Compound, Symmetry, Theory, Remark, Result
β-Al0.75In0.5Ga0.75O3/β-AlIn0.5Ga0.5O3 heterojunction grown on β-Al0.75Ga1.25O3(010), -, an ML model of a dielectric-dependent hybrid+SOC, this method failed a lab check, electron barrier from β-Al0.75In0.5Ga0.75O3 into β-AlIn0.5Ga0.5O3 0.1 eV
PdCo5S8, F-43m, ML-r2SCAN, -, estimated bandgap energy 0.0 eV